stack with a mixed oxide of actinium (75%) and barium (25%) between amorphous SiO$_2$ and amorphous HfO$_2$ / ML-DFT-r2SCAN (remark: a learned potential made the glass; this method failed a lab check; the HfO2 is largely crystalline) / V$_{th}$ shift -0.83 V
1L-Bi$_2$Se$_3$/Ti$_2$CCl$_2$ interface / ML-r2SCAN+rVV10 with HSE06 band edges (remark: this method failed a lab check) / n-SBH -0.6 eV
amorphous 37Al$_2$O$_3$-31.9SiO$_2$-16Ta$_2$O$_5$-15.1La$_2$O$_3$ (mol%) / ML-DFT-r2SCAN (remark: a learned potential made the glass) / formation energy per atom (ΔE$_f$) -3.2 eV/atom
Zr$_9$C$_8$O$_2$ in P2, No. 3 / ML-r2SCAN+rVV10 / estimated bandgap 0.0 eV
TiBiPt$_8$W$_3$S$_7$ in C2, No. 5 / ML-DFT-r2SCAN / bulk modulus B 126 GPa
Ir$_3$In/ZrO$_2$ / ML-DFT-r2SCAN (remark: a learned potential made the glass; this method failed a lab check) / EWF 4.4 eV
MnAu on amorphous HfO2 / ML-DFT-r2SCAN (remark: a learned potential made the glass) / ideal work of separation with unrelaxed surfaces 0.9 J/m^2
La$_3$YMg$_3$Rh$_2$ in P6$_3$, No. 173 / ML-DFT-r2SCAN / bulk modulus B 50 GPa
Ba$_2$CaYPt$_4$ in Pmm2, No. 25 / ML-DFT-r2SCAN / shear modulus G 24 GPa
amorphous Hf$_{0.44}$Zr$_{0.34}$In$_{0.22}$O$_{1.494}$N$_{0.264}$ / ML-DFT-r2SCAN (remark: a learned potential made the glass) / static relative permittivity 22
CaGa$_2$N$_2$ (20$\bar{2}$1) surface in P6$_3$/mmc, No. 194, from the bulk band edges / ML-DFT-HSE06 / ionization potential 3.2 eV
HfZr$_2$Fe$_9$ (01$\bar{1}$2) surface in P3m1, No. 156 / ML-DFT-r2SCAN / CO adsorption energy (r2SCAN) -2.7 eV
ScTi$_2$Sn$_2$ in P4/nmm, No. 129 / ML-DFT-r2SCAN / bare plasma frequency ω$_{pl}$ 1.9 eV
InGaAs$_2$(001) covered by HfAl$_3$ / ML-r2SCAN with HSE06 band edges (remark: this method failed a lab check) / n-SBH -0.2 eV
YScO$_3$ in Ibca, No. 73, O vacancy (V$_{\mathrm{O}}$) / ML-DD-RSH-CAM (remark: further charges may be stable) / trap level E$_t$ − E$_v$ (+/0) 5.2 eV
Y$_2$Hf$_2$O$_5$Se$_2$ in I4/mmm, No. 139, Zr-for-Y substitution (Zr$_{\mathrm{Y}}$) / ML-DFT-HSE06 (remark: further charges may be stable) / trap level E$_t$ − E$_v$ (0/-) 3.0 eV
LaH$_2$(111)/ThP(100) junction / ML-r2SCAN+rVV10 (remark: this method failed a lab check) / W$_{sep}$ 1.2 J/m^2
Nb$_5$AlP (112) surface in P4/mmm, No. 123 / ML-RPBE / E$_{ad}$ of H using RPBE -1.1 eV
Fm-3m Al(111) on Pnma SrH2(001) / ML-r2SCAN+rVV10 with HSE06 band edges (remark: this method failed a lab check) / n-SBH 1.2 eV
Np6NiBr10 in P-1 / ML-r2SCAN+rVV10 / E$_{form}$ -1.5 eV/atom
LiY$_2$AlO in P4/mmm, No. 123 / ML-DFT-r2SCAN / bulk modulus B 83 GPa
crystalline Zr$_3$NbN$_4$/ZrO$_2$ / ML-DFT-r2SCAN (remark: a learned potential made the glass; this method failed a lab check) / EWF 3.5 eV
amorphous La60Si40 oxynitride with 40% N / ML-DFT-r2SCAN (remark: a learned potential made the glass) / estimated band gap E$_g$ including band-tail states 2.9 eV
film of Re(10$\bar{1}$1) on Te(10$\bar{1}$0) / ML-r2SCAN+rVV10 with HSE06 band edges (remark: this method failed a lab check) / n-SBH 0.3 eV